Machine-learning estimates, not calculations

hexagonal PtSb(10-10)/hexagonal Sr(0001) interface
functional: estimated r²SCAN+rVV10
work of separation: 1.91 J/m²

Ama2 Sr2SnS4(010) on Fddd Sc2Te3(001)
functional: estimated r²SCAN+rVV10
work of separation: 0.74 J/m²

cubic SrTl(110)/tetragonal Ga2AsP(112) [zincblende (110)] interface
functional: estimated r²SCAN+rVV10
remark: this method failed a lab check: work of separation
work of separation: 1.34 J/m²

I41md TaAs(101) on Pm-3n Mo3Si(111)
functional: estimated r²SCAN+rVV10
work of separation: 3.86 J/m²

P42/mnm TaO2(110) on Pm-3m LuMg(110)
functional: estimated r²SCAN+rVV10
work of separation: 2.59 J/m²

Pm-3m BaMoO3(100) on P63/mmc Ti(0001)
functional: estimated r²SCAN+rVV10
work of separation: 4.11 J/m²

bcc W(100)/hexagonal TiB2(10-11) interface
functional: estimated r²SCAN+rVV10
work of separation: 4.91 J/m²

P63/mmc Cr2AlC(10-10) on P63mc BeO(10-10)
functional: estimated r²SCAN+rVV10
remark: this method failed a lab check: work of separation
work of separation: 0.75 J/m²

Im-3m Ra(100) on Fm-3m Li2S(110)
functional: estimated r²SCAN+rVV10
remark: this method failed a lab check: work of separation
work of separation: 0.41 J/m²

fcc Pd(110)/cubic AlP(111)A interface
functional: estimated r²SCAN+rVV10
remark: this method failed a lab check: work of separation
work of separation: 3.35 J/m²

cubic InP(110)/rocksaline MgMoN2(0001) interface
functional: estimated r²SCAN+rVV10
work of separation: 1.31 J/m²

monoclinic Ni3Sn4(100)/hexagonal PdTe(10-11) interface
functional: estimated r²SCAN+rVV10
work of separation: 1.8 J/m²

CrB-type TaB(001)/cubic PdCu3(111) interface
functional: estimated r²SCAN+rVV10
work of separation: 3.98 J/m²

P63/mmc WS2(0001) on R-3m Ba3P2O8(01-15)
functional: estimated r²SCAN+rVV10
work of separation: 0.35 J/m²

C15 YNi2(100)/orthorhombic Rb2Se3(010) interface
functional: estimated r²SCAN+rVV10
remark: this method failed a lab check: work of separation
work of separation: 2.33 J/m²

cubic ScSb(100)/monoclinic As2Se3(010) interface
functional: estimated r²SCAN+rVV10
remark: this method failed a lab check: work of separation
work of separation: 0.53 J/m²

Si-terminated Mo5Si3(110)/Sc(0001) interface
functional: estimated r²SCAN+rVV10
remark: this method has passed no lab check, and failed one on pairs that react
work of separation: 3.59 J/m²

orthorhombic NiSi(001)/tetragonal Pd4S(001) interface
functional: estimated r²SCAN+rVV10
work of separation: 4.17 J/m²

NaTaO3(120)/RuAl(110) interface
functional: estimated r²SCAN+rVV10
remark: this method failed a lab check: a work of adhesion's change between two substrates
work of separation: 1.15 J/m²

tungsten carbide-structured TaN(10−10)/Zr(0001) interface
functional: estimated r²SCAN+rVV10
remark: this method has passed no lab check, and failed one on pairs that react
work of separation: 4.1 J/m²

cubic Ir(110)/trigonal SiO2(01-11) interface
functional: estimated r²SCAN+rVV10
remark: this method failed a lab check: work of separation
work of separation: 1.76 J/m²

cubic LaSn3(100)/rhombohedral BaNiF6(11-20) interface
functional: estimated r²SCAN+rVV10
remark: this method failed a lab check: work of separation
work of separation: 3.79 J/m²

cubic YSe(100)/β-Mo2N(100) interface
functional: estimated r²SCAN+rVV10
work of separation: 1.66 J/m²

bcc Li(111)/bcc K(111) interface
functional: estimated r²SCAN+rVV10
work of separation: 0.41 J/m²

CoAl(110) on Sr-ended SrZrO3(010) (orthorhombic perovskite structure)
functional: estimated r²SCAN+rVV10
remark: this method failed a lab check: a work of adhesion's change between two substrates
work of separation: 0.96 J/m²

cubic Fe4N(111)/hexagonal ZrB2(0001) interface
functional: estimated r²SCAN+rVV10
work of separation: 5.52 J/m²

Pnma HfSi(110) on R-3m RbLaSe2(10-14)
functional: estimated r²SCAN+rVV10
remark: this method failed a lab check: work of separation
work of separation: 0.88 J/m²

hexagonal NbAu2(11-20)/rutile IrO2(100) interface
functional: estimated r²SCAN+rVV10
work of separation: 3.48 J/m²

Fm-3m K2Pt(111) on R-3m KLaO2(10-14)
functional: estimated r²SCAN+rVV10
work of separation: 0.29 J/m²

fcc Ag(110)/cubic Cs2GeF6(110) interface
functional: estimated r²SCAN+rVV10
remark: this method failed a lab check: work of separation
work of separation: 0.33 J/m²

hexagonal PtSb(10-10)/tetragonal Zr2Ni(101) interface
functional: estimated r²SCAN+rVV10
work of separation: 3.1 J/m²

monoclinic TaAs2(20-1)/monoclinic LaVO4(010) interface
functional: estimated r²SCAN+rVV10
remark: this method failed a lab check: work of separation
work of separation: 0.67 J/m²